Calculated results with some random noise added

compound, space group, system, theory, remark, result
m-hafnium oxide, -, Hᵢ-Al_{Hf} pair, approximate HSE06, -, "Eb (Al_{Hf} (q = -1) + Hᵢ (q = +1) → (Al_{Hf}-Hᵢ) (q = 0), positive = bound) 0.49 eV"
cuprous oxide (Cu₂O), "Pn3̄m, cubic", Hᵢ-Zn_{Cu} pair, approximate HSE06, -, "Eb (Zn_{Cu} (q = +1) + Hᵢ (q = +1) → (Zn_{Cu}-Hᵢ) (q = +2), positive = bound) -0.51 eV"
beta-gallium oxide, "C2/m, monoclinic", Hf_{Ga}-Fe_{Ga} pair, approximate HSE06, -, "Eb (Fe_{Ga} (q = 0) + Hf_{Ga} (q = +1) → (Fe_{Ga}-Hf_{Ga}) (q = +1), positive = bound) -0.15 eV"
hexagonal lanthanum oxide, -, Oᵢ-F_{O} pair, approximate HSE06, the host may rearrange around F_O–O_i(-3), "Eb (Fermi energy at the conduction band edge, positive = bound) 1.04 eV"
monoclinic zirconia, "P2₁/c, monoclinic", Fᵢ-N_{O} pair, approximate HSE06, N_O–F_i(+6) can rearrange into a lower defect; the host may rearrange around N_O–F_i(+6); N_O–F_i(+6) may not be converged; N_O–F_i can rearrange into a lower defect; F_i(+1) can rearrange into a lower defect; F_i can rearrange into a lower defect, "Eb (Fermi level at the host's own trapped hole's level, positive = bound) 2.01 eV"
wurtzite gallium nitride, "P6₃mc, hexagonal", Fe_{Ga}-C_{Ga} pair, approximate HSE06, -, "Eb (neutral pair from neutral constituents, positive = bound) 1.42 eV"
cubic boron arsenide, "F4̄3m, cubic", Si_{B}-Be_{B} pair, approximate HSE06, -, "Eb (Fermi energy at the conduction band edge, positive = bound) 0.48 eV"
C-type yttrium oxide, -, V_{O}-N_{O} pair, approximate HSE06, -, "Eb (N_{O} (q = -1) + V_{O} (q = +2) → (N_{O}-V_{O}) (q = +1), positive = bound) 1.2 eV"
4H-silicon carbide, -, Oᵢ-P_{Si} pair, approximate HSE06, -, "Eb (neutral pair from neutral constituents, positive = bound) 0.81 eV"
alpha-quartz silica, "P3₂21, trigonal", Fᵢ-Al_{Si} pair, approximate HSE06, Al_Si–F_i can rearrange into a lower defect; F_i(+1) can rearrange into a lower defect; F_i can rearrange into a lower defect, "Eb (Al_{Si} (q = 0) + Fᵢ (q = +1) → (Al_{Si}-Fᵢ) (q = +1), positive = bound) 0.85 eV"
zinc blende SiGe, -, "Sn_{Ge}-B_{Si} pair, ordered mixed crystal", approximate HSE06, B_Si–Sn_Ge(-1) can rearrange into a lower defect; B_Si(-1) can rearrange into a lower defect; Sn_Ge(0) can rearrange into a lower defect, "Eb (Fermi energy at the conduction band edge, positive = bound) 0.47 eV"
β-silicon nitride, -, V_{Si}-P_{Si} pair, approximate HSE06, P_Si–v_Si(-5) may not be converged; P_Si–v_Si can rearrange into a lower defect; v_Si(-4) may not be converged; v_Si can rearrange into a lower defect, "Eb (P_{Si} (q = -1) + V_{Si} (q = -4) → (P_{Si}-V_{Si}) (q = -5), positive = bound) -0.33 eV"
zinc blende indium phosphide, "F4̄3m, cubic", Mg_{In}-Be_{In} pair, approximate HSE06, -, "Eb (Be_{In} (q = -1) + Mg_{In} (q = -1) + 2 h⁺ → (Be_{In}-Mg_{In}) (q = 0), positive = bound) 0.66 eV"
bixbyite indium oxide, "Ia3̄, cubic", Fᵢ-Hf_{In} pair, approximate HSE06, Hf_In–F_i can rearrange into a lower defect; F_i can rearrange into a lower defect, "Eb (neutral pair from neutral constituents, positive = bound) 2.69 eV"
zinc blende cadmium telluride, "F4̄3m, cubic", V_{Cd}-I_{Te} pair, approximate HSE06, -, "Eb (Fermi energy at the valence band edge, positive = bound) 0.37 eV"
HZO (HfZrO₄), "Pc, monoclinic", "La_{Zr}-Ga_{Hf} pair, ordered mixed crystal", approximate HSE06, -, "Eb (Ga_{Hf} (q = -1) + La_{Zr} (q = -1) → (Ga_{Hf}-La_{Zr}) (q = -2), positive = bound) 0.13 eV"
IGZO (InGaZnO₄), "P2/m, monoclinic", "V_{In}-Al_{Zn} pair, ordered mixed crystal", approximate HSE06, Al_Zn–v_In can rearrange into a lower defect, "Eb (Al_{Zn} (q = +1) + V_{In} (q = -2) → (Al_{Zn}-V_{In}) (q = -1), positive = bound) 0.92 eV"
CaF2, Fm-3m, vacancy of F next to a vacancy of F, approximate HSE06, -, "Eb (V_{F} (q = +1) + V_{F} (q = +1) → (V_{F}-V_{F}) (q = +2), positive = bound) -0.75 eV"
α-alumina, -, Y_{Al}-Ga_{Al} pair, approximate HSE06, -, "Eb (Ga_{Al} (q = 0) + Y_{Al} (q = 0) → (Ga_{Al}-Y_{Al}) (q = 0), positive = bound) 0.28 eV"
wurtzite aluminum nitride, "P6₃mc, hexagonal", O_{N}-Hf_{Al} pair, approximate HSE06, -, "Eb (Hf_{Al} (q = +1) + O_{N} (q = +1) → (Hf_{Al}-O_{N}) (q = +2), positive = bound) -0.4 eV"
germanium-I, -, Oᵢ-In_{Ge} pair, approximate HSE06, -, "Eb (Fermi energy at the valence band edge, positive = bound) -0.07 eV"
zinc blende gallium arsenide, -, Si_{Ga}-Cu_{Ga} pair, approximate HSE06, -, "Eb (neutral pair from neutral constituents, positive = bound) 1.01 eV"
diamond cubic Si, Fd-3m, Ga on Si's site next to S on Si's site, approximate HSE06, -, "Eb (neutral pair from neutral constituents, positive = bound) 1.97 eV"
periclase (magnesium oxide), -, Hᵢ-V_{Mg} pair, approximate HSE06, -, "Eb (V_{Mg} (q = -1) + Hᵢ (q = +1) → (V_{Mg}-Hᵢ) (q = 0), positive = bound) 2.22 eV"